Calculated results with some random noise added

formula, symmetry, system, theory, remark, binding energy (positive if they attract) (Ca_Hf(0) + H_i(+1) + h⁺ → Ca_Hf–H_i(+2)) [eV]
monoclinic HfO2, P21/c, Ca on Hf's site next to interstitial H, approximate HSE06, the host may rearrange around Ca_Hf–H_i(+2); the host may rearrange around Ca_Hf(0), 0.17